Estimates for ideal, clean interfaces

According to ML-r²SCAN+rVV10, the orthorhombic W2C(010)/rhombohedral InBO3(10-11) interface (remark: this method failed a lab check: work of separation) has a separation work of 2.48 J/m^2.
According to ML-r²SCAN+rVV10, the D022 NbGa3(112)/orthorhombic NiSi(001) interface has a separation work of 2.82 J/m^2.
According to ML-r²SCAN+rVV10, the monoclinic Hf2Te(001)/cubic MgPd(110) interface has a separation work of 1.45 J/m^2.
According to ML-r²SCAN+rVV10, R3m InSe(0001) on Ibam Ba2ZnBi2(110) has a separation work of 0.37 J/m^2.